Ni2CuTa4Ge2 (space group Pm); ML-DFT (r2SCAN); average linear thermal expansion coefficient at room temperature: 7.9 ppm/°C